These calculated values have been blurred a little, so none is exact.

The approximate r2SCAN value of the energy required to form a vacancy for vacancy-assisted diffusion of substitutional tungsten on rhodium sites in fcc Rh is about 1.82 eV.
With the approximate r2SCAN functional, the energy required to form a vacancy for Mo migration by the vacancy mechanism in Ti (P63/mmc, hcp, on Ti's site, paired with a vacancy of Ti) works out to about 2.4 eV.
The energy required to form a vacancy that approximate r2SCAN assigns to vacancy-assisted diffusion of substitutional rhenium on tungsten sites in bcc W (remark: The final single points moved r2SCAN's barrier by +0.27 eV, so it depends on the k-points, or on which electronic state a run finds) is about 3.70 eV.
Within approximate r2SCAN, the energy required to form a vacancy for Ge migration by the vacancy mechanism in Mo (Im-3m, bcc, on Mo's site, paired with a vacancy of Mo) comes to 3.18 eV.
If approximate r2SCAN is used for vacancy-assisted diffusion of substitutional vanadium on copper sites in fcc Cu, the resulting energy required to form a vacancy is 1.18 eV.
For Mg migration by the vacancy mechanism in Ta (Im-3m, bcc, on Ta's site, paired with a vacancy of Ta), we find the approximate r2SCAN energy required to form a vacancy to be about 3.48 eV.
Evaluating the energy required to form a vacancy for vacancy-assisted diffusion of substitutional chromium on iridium sites in fcc Ir with approximate r2SCAN gives 1.65 eV.
The value we adopt for the approximate r2SCAN energy required to form a vacancy of vacancy-assisted diffusion of substitutional silver on ruthenium sites in hcp Ru is about 2.88 eV.
The approximate r2SCAN value of the energy required to form a vacancy for vacancy-assisted diffusion of substitutional indium on rhodium sites in fcc Rh is about 1.82 eV.
